Surrogate-model predictions

We ran ML-r²SCAN on PtAg₂Au(101̄4) in #166 and found that its work function is 4.77 eV.
When a film of Hf₃Be on amorphous ZrO₂ is calculated with ML-r²SCAN (remark: a learned potential made the glass), the ideal work of separation with unrelaxed surfaces is 4.40 J m-2.
When Co₇₅W₁₀B₁₅ glass (at.%) is calculated with ML-r²SCAN (remark: a learned potential made the glass), the mass density ρm is 10.15 g cm⁻³.
We ran ML-r²SCAN on Ti₈In₄Co₃Rh in #99 and found that its B0 is 124 GPa.
When an AlₓGa₁₋ₓP (x = 0.9375)/InₓGa₁₋ₓP (x = 0.3125) heterostructure on a (110) GaAs substrate is calculated with ML-HSE06+SOC (remark: this method failed a lab check), the valence band discontinuity ΔEv (positive if higher in Al₀.₉₃₇₅Ga₀.₀₆₂₅P) is -0.45 eV.
We ran ML-r2SCAN+rVV10 on Fr3Li6In2As5 in F-43c and found that its G is 20.8 GPa.
When Ba₂Pt₆GaGe in #166 is calculated with ML-r²SCAN, the estimated bandgap is 0.00 eV.
We ran ML-r2SCAN with HSE06 band edges on a zinc-on-tellurium antisite in Y₂ZnTe₄ in #62 (remark: further charges may be stable) and found that its charge-state transition level (0/-) referenced to the VBM is 1.63 eV.
We ran ML-HSE06+SOC on an InₓGa₁₋ₓAs (x = 0.5)/Si heterostructure on a (110) Ge substrate (remark: this method failed a lab check) and found that its conduction band discontinuity ΔEc (positive if higher in Si) is -0.09 eV.
When Pnma PdSi(011) on P-3m1 BaMg2Sb2(0001) is calculated with ML-r2SCAN+rVV10 with HSE06 band edges (remark: this method failed a lab check), the electron injection barrier is 0.47 eV.
We ran ML-r2SCAN+rVV10 on P4/mbm RbAlF4(100) on Pbam Ca2SnO4(010) (remark: this method failed a lab check) and found that its work of separation W_sep is 1.13 J m-2.
When a silver-on-germanium antisite in AgGeSiP₃ in #9 is calculated with ML-r2SCAN with HSE06 band edges (remark: further charges may be stable), the charge-state transition level (0/-) referenced to the VBM is 0.00 eV.
When aluminum replacing magnesium in MgTa₂O₆ in #136 is calculated with ML-r2SCAN with HSE06 band edges (remark: further charges may be stable), the charge-state transition level (+/0) referenced to the VBM is 3.87 eV.
When Ga₁₅Co₃Sb₁₀Pt₂ in #194 is calculated with ML-r²SCAN, the estimated bandgap is 0.00 eV.
We ran ML-r2SCAN+rVV10 with HSE06 band edges on hexagonal Cr₂AlC (0001) on M-LiTa₃O₈ (110) (remark: this method failed a lab check) and found that its electron injection barrier is 0.63 eV.
When Ni₃Si₂(101) in #11 is calculated with ML-r²SCAN, the surface energy is 1.85 J m-2.